Compound, Space group, Functional, ωp [eV]
monoclinic Mo2GaC, C2/m, ML-r2SCAN, 4.66
tetragonal Ba3Al2HfO9, I4/mmm, ML-r2SCAN, 1.75
orthorhombic Mn5As4, Fmmm, ML-r2SCAN, 2.81
monoclinic Mg2IrTe2, C2/c, ML-r2SCAN, 2.05
orthorhombic Hf2MnN, Cmcm, ML-r2SCAN, 2.53
trigonal BiInTe, P3m1, ML-r2SCAN+rVV10, 4.99
tetragonal BaCoAg6, P4/mmm, ML-r2SCAN, 3.49
orthorhombic Y3Mg3V2Cr3Ni6, Pmma, ML-r2SCAN, 1.83
tetragonal SrScIn4Ga4Ag14, I4/mmm, ML-r2SCAN, 4.67
tetragonal YCoGa3Ge, I4mm, ML-r2SCAN, 3.50
tetragonal Ca2Pt3Si4Ge, P-4m2, ML-r2SCAN, 4.68
Zr2PtAl, P4/mmm, ML-r2SCAN, 4.79
monoclinic La2Hf2Zn3, C2/m, ML-r2SCAN, 2.66
orthorhombic Sr3Au2Al3, Cmcm, ML-r2SCAN, 3.04
orthorhombic CrRh6Ga5, Immm, ML-r2SCAN, 2.47
orthorhombic Hf3In2Ga, Cmmm, ML-r2SCAN, 4.75